# Predictions of a model fitted to DFT for known or invented materials (not calculations)

Na<sub>6</sub>Mn<sub>3</sub>Fe<sub>9</sub>Si<sub>3</sub>O<sub>28</sub> (space group #1), neutral O vacancy, O-rich by ML-r2SCAN meta-GGA => energy of formation 2.73 eV